Machine-learning estimates, not calculations

According to ML-HSE06, the first-neighbour pair formed by the S-on-Si substitution and one P atom in place of a host Si atom in 3C-SiC (remark: shallow levels aren't counted) has a ε(+2/+1) above the valence band maximum of 1.37 eV.
According to ML-HSE06, C on O's site next to Te on O's site in o-HfO2 in Pca21 (remark: shallow levels aren't counted) has a (+8/+6) level measured from the valence band maximum of 0.8 eV.